Neither calculated nor measured, every value below is a machine-learned model's estimate of what the named method would find. Some random noise has been added.

Result for TiN(001) on C49-type TiSi2(001) with 1/2 ML of C trapped beneath the film (remark: this method has passed no lab check, and failed one on pairs that react), ML-predicted r2SCAN+rVV10 level, work of separation: 0.4 J/m².
Property: binding energy of the added interstitial; system: interstitial Ag trapped by the dopant-decorated vacancy Mg4V in Si (remark: all defects neutral); ML-predicted HSE06 value: 3.3 eV.
Here the interfacial work of separation for the Ru(0001)/corundum-type In2O3(0001) interface with Mn at a coverage of 3/4 ML (remark: this method failed a lab check: a work of adhesion's change between two substrates) is given by ML-predicted r2SCAN+rVV10 as 4.0 J/m².
The pair binding energy (neutral charge states, negative if unbound) obtained with ML-predicted HSE06 for a single Ti atom replacing Mo directly beside one Co atom in an interstitial position in bulk 2H-MoS2 is 1.1 eV.
ML-predicted HSE06 puts the neutral-state binding energy for the 1NN complex of one Bi atom in place of a host O atom with a single Cr interstitial in hexagonal La2O3 at 3.5 eV.
Based on ML-predicted r2SCAN+rVV10, the film-substrate work of separation (including relaxation, with the impurity remaining on the surface where it is more stable) for the Pd(001)/bixbyite-type Y2O3(110) stack with 7.6 atoms of O per square nanometre between the layers (remark: this method failed a lab check: a work of adhesion's change between two substrates) is estimated at 1.59 J/m2.
ML-predicted HSE06 defect-defect binding energy for substitutional C on the O site adjacent to a single S atom replacing O in α-Al2O3 (remark: all defects neutral): 1.4 eV.
The ML-predicted HSE06 data give the binding energy (separated minus paired, all defects neutral) for the S interstitial paired with the Zr_i defect at nearest-neighbour distance in θ-Al2O3 as 5.8 eV.
For reference, the ML-predicted HSE06 pair binding strength (energy by which the neutral pair lies below its separate neutral constituents) for the 1NN complex of the Au_Al substitutional defect with a vacant O site in θ-Al2O3 is 5.68 eV.
In ML-predicted HSE06, the pair stabilization energy (energy saved by combining two neutral defects into a neutral complex) associated with a defect pair in CaF2 with a single P atom replacing Ca next to a vacant F site is 0.9 eV.
